Approximate values from a learned model for materials that may not exist (not calculations).

Within ML-r2SCAN+rVV10, Zn2GaSbN4 (space group Pc) is found to have an estimated band gap of 1.14 eV.
tin selenide (100) (Pnma) on top of calcium dialuminate (100) was studied in ML-r2SCAN+rVV10 (remark: this method failed a lab check), where its work of separation equals 0.48 J/m².
Within ML-r2SCAN meta-GGA, CuMoSe2O4NH5 (space group P-1) is found to have a mean electron effective mass of 12.5 electron masses.
AuAsTe (space group Pca21) was studied in ML-r2SCAN+rVV10 (remark: without LO-TO splitting), where its highest zone-center phonon frequency equals 218 cm⁻¹.
Within ML-r2SCAN+rVV10 with HSE06 band edges, the TmAu(100)/rhombohedral barium titanate (11-20) interface (remark: this method failed a lab check; 4f levels left out) is found to have an electron barrier of 0.24 eV.
amorphous La/Zr-doped Ta2O5 (8 cation % La and 8 cation % Zr) was studied in ML-r2SCAN meta-GGA (remark: a learned potential made the glass), where its static dielectric constant equals 19.7.
Within ML-r2SCAN meta-GGA, SrAu2SnSi (space group P3m1) is found to have a formation energy of -0.47 eV per atom.
Al12In17Fe9Co17Sn9 (space group C2/m) was studied in ML-r2SCAN meta-GGA, where its plasma frequency equals 1.86 eV.
Within an ML model of a dielectric-dependent hybrid + spin-orbit coupling, the β-Al0.75In0.5Ga0.75O3–β-Al0.25In0.25Ga1.5O3 heterointerface on a (010) β-Ga2O3 substrate (remark: this method failed a lab check) is found to have an electron barrier from the first layer into the second of 0.03 eV.
Within ML-r2SCAN+rVV10 with HSE06 band edges, Ba2Bi2O5(100) with an aluminum arsenide (110) overlayer is found to have a valence offset (film less substrate) of 1.32 eV.
Within ML-r2SCAN+U, Ca4NiSb3O12 (space group Im-3m) is found to have a formation energy of -2.28 eV per atom.
Within ML-HSE06 hybrid DFT, KYGeS4 (space group P21) is found to have an electronic permittivity of 4.34.